formula; symmetry; method; remark; result
Hf2Mn3Ge; P-62m; ML-r2SCAN; -; bulk modulus (K) 104 GPa
rhombohedral SrGd2PtO6; R3; ML-r2SCAN; -; valence-band density-of-states effective mass 5.7 m_e
SrF2(111)/SnNb2O6(100); -; ML-r2SCAN+rVV10; -; shortest distance across the interface 2.35 angstrom
orthorhombic Nd2Sc7Ti7Si3Rh8; Cmmm; ML-r2SCAN; -; R at λ = 450 nm 47.5 %
trigonal Fe2Mn2C; P-3m1; ML-r2SCAN; -; net magnetic moment μ 0.453 Bohr magnetons per atom
monoclinic La6Rh2AsNi3; C2/m; ML-r2SCAN+rVV10; -; root mean square (RMS) electron velocity on the Fermi surface 3.33 ×10⁵ m/s
tetragonal YPd2Sn2; I4/mmm; ML-r2SCAN; probably metallic, and in good metals electrons carry most of the heat; κ_min 0.500 W/(m K)
monoclinic Ba2Ir2In3Sn; Cm; ML-r2SCAN; -; bare intraband plasma frequency ħω_p 3.52 eV
orthorhombic Hf2NbWC4; Pmmn; ML-r2SCAN; -; C13 166 GPa
Ti3AgN; Pm-3m; ML-r2SCAN; -; wavelength of the dip in R(λ) 477 nm
triclinic La11Ga2Cu2Ge5; P1; ML-r2SCAN; -; mean-field ordering temperature 36 K
tetragonal KSr3Ca2Ga6; I4/mmm; ML-PBEsol; -; average volume per atom 27.6 A^3/atom